crystal & space group & case & functional & remark & result \\
\hline
monoclinic Na1 Se4 Tl3 & P2$_1$/m & - & ML-r2SCAN+rVV10 & - & formation energy per atom -0.5 eV per atom \\
rhombohedral I1 O12 Tl6 & R$\bar{3}$ & - & ML-r²SCAN & - & bulk resistivity at room temperature 23 uOhm cm \\
cubic cobalt disilicide (111)/rhombohedral bismuth(0001) interface & - & - & ML-r2SCAN+rVV10 & this method failed a lab check & W$_{sep}$ 0.8 J/m2 \\
tetragonal Ca & I4/mmm & iridium dissolved at low concentration & ML-r²SCAN & - & enthalpy of solution from the pure element -0.3 eV \\
anti-Ruddlesden-Popper Ca$_4$P$_2$O(101) slab & - & from the bulk band edges & ML-HSE & - & IP 2.9 eV \\
monoclinic K2 Se4 Te1 & C2/m & - & ML-r2SCAN+rVV10 & - & κ$_L$ (avg., isotopically pure, 300 K, r2SCAN-BTE) 1.1 W/(m·K) \\
tetragonal Bi1 H3 O7 Ru1 Se1 & P4$_3$ & - & ML-r2SCAN+rVV10 & - & effective hole mass 10 m_e \\
orthorhombic Ag1 Cs1 Se1 & Cmcm & - & ML-r2SCAN+rVV10 & - & electron effective mass m* 0.4 m_e \\
I4/mmm CaO2(001) on F-43m ScP(110) & - & - & ML-r2SCAN+rVV10 with HSE06 band edges & - & band offset VBM(CaO$_2$) − VBM(ScP) -1.1 eV \\
trigonal Ba1 O6 Pt1 Te1(11$\bar{2}$3) slab & P312 & - & ML-r²SCAN & - & IP 5.3 eV \\
Sb(0001) on PbO(001) (litharge structure) & - & - & ML-r2SCAN+rVV10 with HSE06 band edges & - & barrier height Φ$_{Bn}$ 1.3 eV \\
bismuth(01$\bar{1}$2)/ML molybdenum disulfide contact & - & - & ML-r2SCAN+rVV10 & - & ideal work of separation (unrelaxed) 0.4 J/m2 \\
La2Ag6MgIn & C2/m & - & ML-r²SCAN & - & unscreened plasma frequency 3.3 eV \\
Ba$_3$Zr on an a-Al$_2$O$_3$ substrate & - & - & ML-r²SCAN & a learned potential made the glass; this method failed a lab check & effective work function (EWF) 3.3 eV \\
hexagonal Be4 Mo1 Sc1 & P6$_3$/mmc & point defect Vac$_{Mo}^{0}$, Mo-rich & ML-r²SCAN & - & E$_f$ 2.7 eV \\
cubic Br4 Hg1 Na2 & Fd$\bar{3}$m & - & ML-r²SCAN & - & ion-clamped dielectric constant (r²SCAN) 3.3 \\
monoclinic Al7 Na15 O30 Sn4 Zn4 & C2 & - & ML-r²SCAN & - & modulus of elasticity in shear 68 GPa \\
rhombohedral Ga1 Sn4 Y5 & R$\bar{3}$m & - & ML-r²SCAN & - & predicted band gap E$_g$ 0.0 eV \\
(Y$_2$O$_3$)$_{0.341}$(SiO$_2$)$_{0.45}$(Ta$_2$O$_5$)$_{0.124}$(La$_2$O$_3$)$_{0.085}$ glass & - & - & ML-r²SCAN & a learned potential made the glass & ΔE$_{form}$ -3.4 eV per atom \\
orthorhombic Fe1 N2 Sc1 & Pmc2$_1$ & - & ML-r²SCAN & - & static dielectric constant κ 18 \\
PtV on an a-ZrO$_2$ substrate, interfacial oxygen 7 nm⁻² & - & - & ML-r²SCAN & a learned potential made the glass & work of separation W$_{sep}$ without relaxation 3.3 J/m2 \\
tetragonal Al3 La1 O6 & P4$_2$/mcm & - & ML-r²SCAN & - & predicted band gap E$_g$ 4.1 eV \\
BaMgTe2Se2 & P213 & - & ML-r2SCAN+rVV10 & - & modulus of elasticity in shear 10 GPa \\
In2ZnSi & P21/m & (100) surface & ML-r²SCAN & - & surface formation energy 0.4 J/m2 \\
orthorhombic Cd2 Se3 Zn1(001) slab & Imm2 & - & ML-RPBE & - & RPBE ΔE$_{ads}$(*O) 2.3 eV \\
orthorhombic Se3 Si4 U1 Y6 & Cmmm & (U_Si + Si_U) defect complex, charge: 0 & ML-r²SCAN & - & antisite pair formation energy (nearby sites) 3.8 eV \\
KTa$_{0.25}$Sb$_{0.75}$O$_3$/Sr$_{0.5}$Ca$_{0.5}$TiO$_3$ heterostructure, strained to BaZr$_{0.5}$Sn$_{0.5}$O$_3$ (001) & - & - & an ML model of a dielectric-dependent hybrid+SOC & this method failed a lab check & band offset CBM(Sr$_{0.5}$Ca$_{0.5}$TiO$_3$) − CBM(KTa$_{0.25}$Sb$_{0.75}$O$_3$) 1.4 eV \\
tetragonal Nb2 O2 Ra1(102) slab & I4/mmm & - & ML-r2SCAN+rVV10 & - & vacuum work function 2.7 eV \\
Pr2Co2SiC & Immm & (101) surface & ML-r²SCAN & - & vacuum work function 2.8 eV \\
orthorhombic ordered Mg$_{0.75}$Cd$_{0.25}$Se & Cmm2 & - & ML-r2SCAN+rVV10 & - & predicted band gap E$_g$ 2.6 eV \\
SiGe(100) contacted by ErPt$_3$ & - & - & ML-r²SCAN & - & interfacial energy γ -0.2 J/m2 \\
orthorhombic Cu1 Mg2 Pt1 & Cmcm & - & ML-r²SCAN & - & bulk modulus 98 GPa \\